A fitted model's guesses for materials that may not exist:

With ML-r²SCAN+rVV10, we obtain for the Bi2Se3 bilayer (remark: this method failed a lab check) an interfacial work of separation of 0.287 J/m^2.
With ML-HSE06, we obtain for triclinic Sn4Al2O11 (P-1, No. 2) an ε_∞ of 3.46.
Calculations on Ba4SeS3 (P2/m) with ML-r²SCAN+rVV10, quasi-harmonic to first order yield a mean linear thermal expansion coefficient at 300 K from r2SCAN of 13.1 ×10⁻⁶ K⁻¹.
Calculations on cobalt in an interstitial position (Co_{i}) in monoclinic Cd2MgCa7O10 (Cm, No. 8) with an ML model of the study of a defect (r²SCAN, against HSE06's band edges) (remark: further charges may be stable) yield a defect formation energy (DFE) with E_F at the center of the band gap, under defect-favoring growth conditions of 2.98 eV.
With ML-r²SCAN+rVV10, we obtain for amorphous Hf25.2Sr19O29.1N26.8 (remark: a learned potential made the glass) a ρ of 7.22 g cm⁻³.
Calculations on triclinic C21H15ClO2S (P1, No. 1) with ML-r²SCAN+rVV10, with HSE06's ε∞ yield a static dielectric constant κ of 3.79.
With ML-HSE06 + spin-orbit coupling, we obtain for the In0.375Ga0.625Sb/In0.25Al0.75As0.5625Sb0.4375 heterojunction, pseudomorphic on GaSb(001) (remark: this method failed a lab check) a VBM of In0.375Ga0.625Sb relative to In0.25Al0.75As0.5625Sb0.4375 of 0.67 eV.
With ML-r²SCAN+rVV10 with HSE06 band edges, we obtain for the interface between Ni(001) and SrF2(110) an n-type Schottky barrier height of 3.69 eV.